Estimated by a model fitted to DFT

- baddeleyite-type HfO2, W at a Hf site next to a Cr interstitial: surrogate HSE06 (remark: shallow levels aren't counted) +4/+3 level relative to the VBM 2.25 eV
- wurtzite GaN (space group P63mc), Ge_Ga-Ni_Ga pair: ML-HSE06 (remark: shallow levels aren't counted) transition level above valence band (+1/0) 0.5 eV
- monoclinic ZrO2 (space group P21/c), substitutional Zn on the Zr site directly beside one La atom in place of a host Zr atom: ML-estimated HSE06 (remark: shallow levels aren't counted) thermodynamic -1/-3 level above the valence band 1.81 eV
- theta-Al2O3 (space group C2/m), Br on O's site next to Mg on Al's site: estimated HSE06 (remark: shallow levels aren't counted) (+1/0) level measured from the valence band maximum 0.94 eV